Output of a DFT surrogate for known or invented materials:

With ML-r2SCAN+rVV10, we obtain for a-Hf–Al–O–N (22.8 at.% Hf, 15.2 at.% Al, 49.7 at.% O and 12.4 at.% N) (remark: a learned potential made the glass) a modulus of elasticity of 162 GPa.
With ML-r2SCAN+rVV10, we obtain for a-Nb–Ti–Si–O (13.4 at.% Nb, 12.1 at.% Ti, 5.6 at.% Si and 68.9 at.% O) (remark: a learned potential made the glass) a modulus of elasticity of 81 GPa.
Calculations on a-SiN:H (62 at.% Si, 7 at.% N and 31 at.% H, mass density 2.216 g cm⁻³) with ML-r2SCAN+rVV10 (remark: a learned potential made the glass) yield a modulus of elasticity of 91 GPa.
With ML-r2SCAN+rVV10, we obtain for amorphous C48H43Si9 at 1.973 g/cm³ (remark: a learned potential made the glass) a modulus of elasticity of 115 GPa.
With ML-r2SCAN+rVV10, we obtain for amorphous Si63Ti25Mo12 oxynitride with 18% N (remark: a learned potential made the glass) a modulus of elasticity of 93 GPa.
With ML-r2SCAN+rVV10, we obtain for a-P–Zr–Al–O (19.5 at.% P, 6.2 at.% Zr, 5.3 at.% Al and 69 at.% O) (remark: a learned potential made the glass) a modulus of elasticity of 65 GPa.
With ML-r2SCAN+rVV10, we obtain for amorphous Zn70Zr20Ge10 oxide (remark: a learned potential made the glass) a modulus of elasticity of 98 GPa.
With ML-r2SCAN+rVV10, we obtain for a-BiGaTeSe (atomic ratio Bi:Ga:Te:Se = 41:18:16:25) (remark: a learned potential made the glass) a modulus of elasticity of 28 GPa.